# A fitted model's guesses for materials that may not exist

Calculations on Rb5Mo4AsO16 [P-1, triclinic] with ML-r²SCAN yield an electron effective mass of 16 m0.
With ML-r2SCAN+U, we obtain for CsBiWO6 [Imma, orthorhombic] an electron effective mass of 0.6 m0.
Calculations on C8H10ClP3S [P63/mmc, hexagonal] with ML-r2SCAN+rVV10 yield an electron effective mass of 2.3 m0.
Calculations on RbKCd2P2 [P-3m1, trigonal] with ML-r2SCAN+rVV10 yield an electron effective mass of 0.10 m0.
Calculations on Ag3Ga(PO4)2 [C2/m, monoclinic] with ML-r2SCAN+U yield an electron effective mass of 0.5 m0.
With ML-r2SCAN+U, we obtain for CsRbCr4Pb2O16 [R-3c] an electron effective mass of 6 m0.
With ML-r²SCAN, we obtain for Rb3SeO3F3 [R3, rhombohedral] an electron effective mass of 0.8 m0.
Calculations on KNaCdO2 [C2/c] with ML-r²SCAN yield an electron effective mass of 0.4 m0.
With ML-r²SCAN, we obtain for KH5I2O6F4 [P21/c, monoclinic] an electron effective mass of 2.3 m0.
With ML-r²SCAN, we obtain for BaAlTaO5 [C2/c] an electron effective mass of 1.4 m0.
With ML-r2SCAN+U, we obtain for Fe3AlF12 [C2, monoclinic] an electron effective mass of 33 m0.
Calculations on AgCu(SO4)2 [R-3, rhombohedral] with ML-r²SCAN yield an electron effective mass of 5 m0.
Calculations on KRb3Al4Si4O16 [P63, hexagonal] with ML-r²SCAN yield an electron effective mass of 0.5 m0.
Calculations on AgCuHfS3 [Cmcm, orthorhombic] with ML-r²SCAN yield an electron effective mass of 0.7 m0.
Calculations on HgC12N6H8Br2 [P21] with ML-r2SCAN+rVV10 yield an electron effective mass of 4 m0.
With ML-r²SCAN, we obtain for Ge5O2(AsO4)2 [P-1] an electron effective mass of 1.5 m0.